Parameter used for PtFe4Sb12 — ML-estimated Young's modulus: 143 GPa

Parameter used for CTi0.3V0.7 — ML-estimated Young's modulus: 494 GPa

Parameter used for TaMoFe — ML-estimated Young's modulus: 277 GPa

Parameter used for ScHfCN — ML-estimated Young's modulus: 383 GPa

Parameter used for Ta0.55V0.45C [Fm-3m] — ML-estimated Young's modulus: 546 GPa

Parameter used for Ta0.1V0.9C — ML-estimated Young's modulus: 470 GPa